Machine-learning estimates, not calculations

At the estimated HSE06 level, O on C's site next to interstitial N in C (Fd-3m) shows a binding energy of the complex (E_F at midgap, > 0 is attractive) of 4.41 eV.
At the ML-predicted HSE06 level, a complex of Cr at an interstitial site and F at an interstitial site in alpha-quartz SiO2 shows a binding energy of the complex (neutral pair from neutral constituents, > 0 is attractive) of 4.38 eV.
At the surrogate r2SCAN level, diffusion of F-site Br via F vacancies in fluorite-type CaF2 (q=+1) shows a migration barrier of 1.99 eV.
According to surrogate HSE06, a complex of a vacant N site and a vacant Si site in β-Si3N4 (remark: shallow levels aren't counted) has a (-3/-5) charge transition level above the VBM of 5.75 eV.
At the ML-estimated r2SCAN level, diffusion of Si-site Ni via Si vacancies in 4H-SiC (q=+1) shows a migration barrier of 4.34 eV.
At the surrogate HSE06 level, Au_i migration in wurtzite BeO (q=-1) shows a migration barrier of 0.78 eV.
According to ML-estimated HSE06, a complex of a W-for-Hf substitution and Li at an interstitial site in HfZrO4 (Pc) (modeled as an ordered alloy) has a binding energy of the complex (neutral pair from neutral constituents, > 0 is attractive) of 0.96 eV.
According to ML-predicted HSE06, Mn_i migration in zinc blende BAs (q=+2) has a migration barrier of 1.85 eV.
At the estimated r2SCAN level, Mn_i migration in rhombohedral LiTaO3 (q=+3) shows a migration barrier of 1.55 eV.
At the ML-HSE06 level, Be on Mg's site next to Fe on Mg's site in MgO (Fm-3m) (remark: shallow levels aren't counted) shows a (+2/+1) charge transition level above the VBM of 0.74 eV.
According to ML-HSE06, a complex of a Cd-for-In substitution and a Sn-for-In substitution in bixbyite In2O3 (Ia-3) (remark: shallow levels aren't counted) has a (+1/0) charge transition level above the VBM of 0.44 eV.
At the surrogate r2SCAN level, I migration by the vacancy mechanism in TaN (P-6m2) (WC-type, on Ta's site, paired with a vacancy of Ta) shows a migration barrier of 3.81 eV.